Surrogate-model predictions

formula, symmetry, system, method, remark, result
C, Fd-3m, interstitial F with the Si-on-C substitution as its nearest neighbour, surrogate HSE06, -, binding energy (positive if they attract) (Si_C(0) + F_i(-1) + h⁺ → Si_C–F_i(0)) 0.55 eV
polar orthorhombic HfO2, -, V_O defect next to one N atom in place of a host O atom, ML-predicted HSE06, shallow levels aren't counted, CBM-referenced depth of ε(+7/+5) 5.3 eV
zinc-blende InP, "F-43m, #216", "diffusion of interstitial vanadium, q = +2", ML-predicted DFT-r2SCAN, -, migration barrier 1.36 eV
zinc-blende GaAs, -, nitrogen at an arsenic site paired with niobium on the gallium site, ML-HSE06, -, pair binding energy at total charge +1 0.21 eV
monoclinic ZrO2, -, Co atom at an interstitial site [0], ML-estimated HSE06, -, rate-limiting migration barrier 1.88 eV
bixbyite In2O3, -, N on O's site next to interstitial C, estimated HSE06, shallow levels aren't counted, thermodynamic +5/+3 level above the valence band 0 eV
Cu2O, Pn-3m, vacancy of O next to interstitial C, ML-HSE06, shallow levels aren't counted, ε(0/-1) − E_V 1.48 eV
C-type Sc2O3, -, F_O-Na_i pair, estimated HSE06, -, stabilization energy of the pair in F_O(+1) + Na_i(+1) → F_O–Na_i(+2) -0.22 eV
"In0.5Ga0.5As, with In and Ga in alternate (001) planes (the real alloy is mostly random)", -, B_In-Ge_In pair, surrogate HSE06, -, binding energy with pair and constituents neutral -0.12 eV
anatase TiO2, -, vacancy-assisted Ca on Ti sites (with V_Ti) in charge state -6, surrogate r2SCAN, -, activation energy for migration 2.16 eV
wurtzite GaN, P63mc, In on Ga's site next to interstitial Co, surrogate HSE06, shallow levels aren't counted, location of ε(+2/+1) above the valence band edge 1.32 eV
rock-salt MgO, -, F on O's site next to O on Mg's site, surrogate HSE06, -, energy gain upon F_O(+1) + O_Mg(+2) → F_O–O_Mg(+3) -0.03 eV